LaBiAu2O6 (Pna2_1), gold-site vacancy (V(Au)), in the growth environment that most promotes this defect | ML-r2SCAN with HSE06 band edges (remark: further charges may be stable) | defect formation energy with E_F halfway between the VBM and CBM 2.43 eV
Sc6HfZr3 (P2_1/m) | ML-r2SCAN | enthalpy of formation 0.05 eV atom⁻¹